monolayer tin monosulfide on a rhodium ditelluride electrode
functional: ML-r2SCAN+rVV10
energy per unit area to separate the interface into unrelaxed slabs: 0.40 J/m^2